According to ML-r2SCAN+U and HSE06, RbV(HPO3)2 (No. 36) has a birefringence of 0.10.
At the ML-r2SCAN+rVV10 level, CsKTeSeCl12 (P4mm) shows a formation energy with spin-orbit coupling of -1.0 eV/atom.